Predictions of a model fitted to DFT for possibly hypothetical materials:

Ag$_2$CrIrS$_4$(10-10) surface (#164) / ML-r2SCAN / ionization energy 5.46 eV
amorphous Ta55Al31Hf14 oxide / ML-r²SCAN with HSE06's shift (remark: a learned potential made the glass; this method failed a lab check) / predicted Tauc gap 4.85 eV
La2Co2Rh3P4 (Fmmm), (115) surface / ML-r2SCAN / specific surface energy 1.26 J m-2
CsMo$_2$Br$_7$ (#141) / ML-r²SCAN+U+rVV10 / electron effective mass m* 3.1 m0
SrY$_2$Mg (#107) / ML-r2SCAN / compression modulus 28.1 GPa
K$_2$IrBr$_4$F$_2$ (#12) / ML-r²SCAN+rVV10 / hole eff. mass 2.49 m0
Ca7Si3 (P63mc) / ML-r2SCAN / elastic shear modulus 22.7 GPa
monolayer MoTe2 on PtTe / ML-r²SCAN+rVV10 / unrelaxed work of adhesion 0.35 J m-2
N$_{15}$H$_{10}$O$_6$Tl (#13) / ML-r²SCAN+rVV10 / electron effective mass m* 4.8 m0
SrCu2P4 (Fddd) / ML-r2SCAN / ΔH$_f$ -0.53 eV atom⁻¹
Ga3AlP4 (I-42m), Si on P's site / ML-HSE06 (remark: further charges may be stable) / (+1/0) defect level above the top of the valence band 0.13 eV
junction between potassium tantalate and Sr$_x$Ca$_{1-x}$ZrO$_3$ (x = 0.5), strained to Ba$_{0.5}$Pb$_{0.5}$Hf$_{0.75}$Sn$_{0.25}$O$_3$ (001) / an ML model of a dielectric-dependent hybrid + spin-orbit coupling (remark: this method failed a lab check) / valence band offset of KTaO$_3$ with respect to Sr$_{0.5}$Ca$_{0.5}$ZrO$_3$ 0.55 eV